* (10-10) Ba2 F1 Pr1 Sb2 surface (P6_3mc), from the bulk band edges: ML-hybrid DFT (HSE06) (remark: 4f levels left out) VBM depth below vacuum 3.4 eV
* B1 Bi1 Ca4 O12 Ta2 (P1), temperature: 300: ML-DFT (r2SCAN) direction-averaged phonon thermal conductivity of the isotopically pure crystal at 300 K from the Boltzmann transport equation with r2SCAN 1.9 W/(m K)
* molybdenum(110) coating on lanthanum phosphate (001): ML-r2SCAN+rVV10 (remark: this method failed a lab check) work of separation (WoS) 1.1 J/m²
* N2 O3 Si2 Ti1 (Cmcm): ML-DFT (r2SCAN) incompressibility 196 GPa
* TaRu gate on a-HfO2: ML-DFT (r2SCAN) (remark: a learned potential made the glass; this method failed a lab check) effective gate work function φm,eff 3.9 eV
* a-Ga15Te11Ge6Se68: ML-r2SCAN+rVV10 (remark: a learned potential made the glass) mass per unit volume 4.6 g cm⁻³
* β-Al1.25Y0.25Ga0.5O3/β-Al1.5In0.5O3 heterostructure, strained to β-Al0.75Ga1.25O3 (001): an ML model of a dielectric-dependent hybrid with spin–orbit coupling (remark: this method failed a lab check) electron barrier from β-Al1.25Y0.25Ga0.5O3 into β-Al1.5In0.5O3 -0.6 eV
* As2 Ba1 Ni1 O7 (P-1), at 300 K: ML-DFT (r2SCAN) lattice contribution to thermal conductivity in the isotopically pure limit 2.0 W/(m K)
* (10-14) Ho1 Li1 Se2 surface (R-3m), from the bulk band edges: ML-r2SCAN+rVV10 (remark: 4f levels left out) VBM depth below vacuum 5.3 eV
* Au (P6_3/mmc), La as a dilute alloying solute: ML-DFT (r2SCAN) impurity solution energy relative to its pure element -2.1 eV
* As2 Nb1 Ni1 Sr1 Zr1 (Pmm2): ML-r2SCAN+rVV10 modulus of elasticity in shear 55 GPa
* Ag2 Ge1 Sr1 (Cmc2_1): ML-hybrid DFT (HSE06) predicted band gap Eg 0.0 eV
* (100) N3 O1 W3 surface (I-43m): ML-RPBE RPBE ΔE_ads(*C) 2.5 eV
* a-C96B4 (3.457 g/cm3): ML-r2SCAN+rVV10 (remark: a learned potential made the glass) modulus of elasticity in tension 723 GPa
* Fe2 S5 Sb1 Sc1 (C2/m), Fe vacancy (V_{Fe}), in the growth that favours it most: ML-r2SCAN with HSE06 band edges (remark: further charges may be stable) defect formation enthalpy with the Fermi energy at midgap 0.3 eV
* Ga1 Ge1 P1 Sr2 (P2_1/m), antisite Ga on the Sr sublattice (Ga_{Sr}): ML-r2SCAN+rVV10 with HSE06 band edges (remark: further charges may be stable) donor level (+/0) above Ev 0.3 eV